ML estimates for real and hypothetical materials (not calculations):

crystal; functional; remark; work of separation [J/m²]
Sb(0001) deposited on W2B(101); ML-r²SCAN+rVV10; this method failed a lab check; 2.23